Predictions of a model fitted to DFT for materials that may not exist (not calculations):

ML-r²SCAN+rVV10 gives Al4SnS4 [Cc] (remark: without LO-TO splitting) a highest optical phonon frequency at Γ of 494 cm^-1.
ML-DFT (r2SCAN) predicts that BeB₂ (101̄2) [P6₃/mmc] has a work function of 4.56 eV.
ML-DFT (r2SCAN) predicts that amorphous (HfO₂)₀.₅₈(TeO₂)₀.₄₂ (remark: a learned potential made the glass) has a DC dielectric constant of 17.3.
ML-DFT (r2SCAN) gives Na₃O(NO₂) [I4cm] a static εr of 7.3.